Predictions of a model fitted to DFT for materials that may not exist:

ML-DFT (r2SCAN) gives Ca4LaY3Al8Zn8 (space group #160) a heat of formation of -0.41 eV per atom.

ML-DFT (r2SCAN) gives AcFe2Al9 (space group #191) a heat of formation of -0.28 eV per atom.

ML-hybrid DFT (HSE06) gives Ba2CrRuO5F (space group #99) a heat of formation of -2.42 eV per atom.

ML-DFT (r2SCAN) gives Sr4Mg6Bi6Sb10Se9O10 (space group #14) a heat of formation of -1.51 eV per atom.

ML-r²SCAN+rVV10 predicts that Pb3Si2HfSe6 (space group #164) has a heat of formation of -0.60 eV per atom.

ML-r²SCAN+rVV10 predicts that C11H12O6 (space group #2) has a heat of formation of -0.44 eV per atom.

ML-r²SCAN+rVV10 gives RbSe2 (space group #15) a heat of formation of -0.78 eV per atom.

ML-DFT (r2SCAN) predicts that CaLa2Mg9 (space group #166) has a heat of formation of -0.08 eV per atom.